Surrogate-model predictions

Fd-3m TiW(110) [bcc (110)] on P-31m PbSb2O6(10-11) | ML-predicted r²SCAN+rVV10 (remark: this method failed a lab check: work of separation) | work of separation: 3.66 J/m²
B1 NdSb (100)/B2 YbIn (111) interface | ML-predicted r²SCAN+rVV10 | work of separation: 1.29 J/m²